Surrogate-model predictions

Compound	Symmetry	System	Method	Result
anatase TiO2	I41/amd	interstitial Na next to interstitial vanadium (V, which isn't a vacancy)	estimated HSE	E$_{bind}$ (> 0 is attractive) for Na$_{i}$[+1] + vanadium$_{i}$[+1] → (Na$_{i}$–vanadium$_{i}$)[+2] 0.02 eV
4H-silicon carbide	-	tellurium atom occupying a carbon lattice site paired with interstitial chromium	surrogate HSE	E$_{bind}$ (> 0 is attractive) for Te$_{C}$[0] + Cr$_{i}$[0] → (Te$_{C}$–Cr$_{i}$)[0] 0.84 eV
HfO2	Pca21	F on O's site next to interstitial K	surrogate HSE	E$_{bind}$ (> 0 is attractive) for neutral defects 1.01 eV
cubic Y2O3	Ia-3	Mn on Y's site next to interstitial N	surrogate HSE	E$_{bind}$ (> 0 is attractive) for neutral defects 1.38 eV